ML-r²SCAN+rVV10 gives HgCdAs4O12 (C2/m) an enthalpy of formation of -1.31 eV atom⁻¹.

ML-r²SCAN+rVV10 predicts that amorphous Si46Ge40Ti14 oxide (remark: a learned potential made the glass) has a mass density ρ_m of 2.91 g/cm^3.

ML-r²SCAN and r²SCAN+rVV10 gives Ba2CoP2 (No. 14) an ε_∞ of 10.6.

ML-r2SCAN predicts that MgTi4N2 (No. 63) has a direction-averaged coefficient of linear thermal expansion (CLTE) at 300 K of 7.6 ppm/°C.